Properties predicted by machine learning for real and hypothetical materials (not simulated directly):

ML-r²SCAN gives triclinic InSnF4 (P-1) a Debye temperature of the mean phonon frequency of 375 K.
ML-r2SCAN+rVV10 predicts that Ca6Mg9S10O5 (Fdd2) has a Debye temperature of the mean phonon frequency of 501 K.